Rough figures, taken from calculations and perturbed at random.

The approximate DFT-HSE06 result for the segregation energy (from the interior of Ge) of boron replacing germanium or silicon at the interface between the Ge layer and the Si$_{0.25}$Ge$_{0.75}$(001) substrate (at a coverage of 1.59 × 10¹⁴ atoms cm⁻²) (remark: the alloy is an ordered stand-in) is about 0.06 eV.
Approximate r2SCAN+rVV10 with HSE06 band edges puts the electron barrier from the lower sheet into the upper for a boron nitride/PtSeTe van der Waals heterostructure at 2.88 eV.
Turning to a W–Mg defect pair ($\mathrm{W_{Hf}}$–$\mathrm{Mg_{Hf}}$) in HfZrO$_4$ (Pc, ordered mixed crystal) (remark: some electrons of Mg_Hf–W_Hf(-5) may be the host's own; Mg_Hf–W_Hf(-5) may not be converged), the approximate PBE0 metastable transition level above valence band (-4/-5) amounts to about 5.25 eV.
The approximate r2SCAN+rVV10 with HSE06 band edges prediction for the valence offset (film less substrate) of hexagonal molybdenum diselenide (0001) deposited on cubic ceria(111) is 1.9 eV.
Result for a trigonal tin disulfide (0001)/tetragonal germanium dioxide (110) stack, approximate r2SCAN+rVV10 level, work of separation: about 0.61 J/m².
With exchange and correlation described by approximate HSE06 with spin–orbit coupling, the hole barrier from the first layer into the second for the In$_{0.5}$Al$_{0.5}$As$_{0.5625}$Sb$_{0.4375}$/In$_{0.0625}$Al$_{0.9375}$P$_{0.0625}$Sb$_{0.9375}$ interface (substrate: InAs(001)) is about 0.08 eV.
The transition level above valence band (+1/0) for a La–In defect pair ($\mathrm{La_{Hf}}$–$\mathrm{In_{Hf}}$) in monoclinic HfO$_2$ (P2$_1$/c) (remark: the host may rearrange around In_Hf–La_Hf(+1); a lower state of In_Hf–La_Hf(+1) may be missing; the host may rearrange around In_Hf–La_Hf(0)), according to approximate DFT-HSE06, is about -0.26 eV.
The approximate DFT-HSE06 value of the partition energy (inside In0.5Ga0.5As less inside InP) for Te incorporated on As or P sites at the In$_{0.5}$Ga$_{0.5}$As/InP(001) heterojunction interface (at a coverage of 1.43 × 10¹⁴ atoms cm⁻²) is -0.1 eV.
Approximate DFT-r2SCAN | an InNb/a-HfO$_2$ gate stack (remark: a learned potential made the glass) | unrelaxed work of separation | 0.7 J/m²
According to approximate DFT-HSE06, the segregation energy (from the interior of GaAs) for interstitial oxygen at the interface of GaAs grown on (001)-oriented germanium (at a coverage of 1.55 × 10¹⁴ atoms cm⁻²) (remark: a nearly equal site gives another shift) equals -0.54 eV.
We consider a Hf–F defect pair ($\mathrm{Hf_{Y}}$–$\mathrm{F_{O}}$) in cubic Y$_2$O$_3$ (Ia$\bar{3}$), for which the approximate DFT-r2SCAN binding energy (positive if they attract) (F_O(-1) + Hf_Y(+1) → F_O–Hf_Y(0)) is about 0.6 eV.
For the Ge/Si(110) heterostructure with an interfacial Ge or Si atom replaced by Al (at a coverage of 0.8 × 10¹⁴ atoms cm⁻²), the approximate DFT-r2SCAN segregation energy (from the interior of Ge) is about 0.04 eV.
The approximate HSE06 with spin–orbit coupling value of the hole barrier from the first layer into the second for InP/In0.8125Ga0.1875As0.4375P0.5625 on InP(001) is -0.38 eV.
The approximate r2SCAN+rVV10 data give the work of separation for a rhombohedral bismuth selenide (0001)/tetragonal Zr$_3$GeO$_8$(001) stack as about 0.05 J/m².
If approximate DFT-HSE06 is used for a silicon–oxygen divacancy ($\mathrm{V_{Si}}$–$\mathrm{V_{O}}$) in Si$_2$N$_2$O (Cmc2$_1$) (remark: the host may rearrange around v_O–v_Si(+2); a lower state of v_O–v_Si(+2) may be missing), the resulting metastable transition level above valence band (+2/+1) is about 2.73 eV.
What does approximate DFT-r2SCAN give for the segregation energy per defect of a Σ17(223) grain boundary in Cu with S for its roomy atom? -0.26 eV.
Applied to a Ca–Ca defect pair ($\mathrm{Ca_{Hf}}$–$\mathrm{Ca_{Hf}}$) in baddeleyite-type HfO$_2$ (remark: the host may rearrange around Ca_Hf–Ca_Hf(-1); the host may rearrange around Ca_Hf–Ca_Hf(-2)), approximate DFT-HSE06 gives the transition level below conduction band (-1/-2) as about 4.52 eV.
Modelling P on Si's site next to Y on Hf's site in HfSiO4 (I41/amd) (remark: some electrons of P_Si–Y_Hf(-4) may be the host's own; P_Si–Y_Hf(-4) may not be converged) with approximate DFT-HSE06, one finds that the metastable transition level below conduction band (-3/-4) is 1.1 eV.
